# Values estimated by a neural network for real and hypothetical materials

formula & symmetry & functional & phonon free energy Fph(298 K) [meV per atom] \\
\hline
HoTa2FeC3 & P1 & ML-r2SCAN & 34 \\